Estimates, from a fitted model

ML-estimated atomic volume [Å³]:
HO2Yb 10.54
H2Mo3O13S 12.78
KV2H6C2P1.8As0.2O10 11.08
GdH18Cl3O9 10.49
F5H9O3S2Se 10.97
Ba2EuSb2 40.6
WSe2Cl12 27.0
AsBa2FS4 25.7
Cu9Mg3Ni6P9Sm2 13.67
GaLa3N 25.8
LiFeP0.96As0.04 13.66
Ho2Ca2SiO7 12.91
ClLa2O7V 15.34
H4MgO10P2Sr2 10.39
Ag2Cl10O2S3Te22 29.9
Al6Er2Ho9Ni2Si2 22.3
C5Cl3GeMnO5 20.4
orthorhombic Mo4S11Tm4 (Pbam) 19.43
AgAlFe2O5 10.96
rhombohedral Fe0.1Mg1.9O14Sb3Y3 (R-3m) 11.97
F3FeO3PRb 14.48
Pbam Nb4Te4Ge 24.5
YHO2 11.12
Li3WS3ClO 20.3
Mn4Si8SrZn 14.60
Ba10Zn5Os10O29 13.72
Ge2NTb2 19.05
La2O12Te3 13.83
HfLiNaO15Si6 13.15
Ca2MgSb2 29.7
rhombohedral Hf3Lu2N6 (R-3c) 12.82
AgClH6N4Pt3 11.82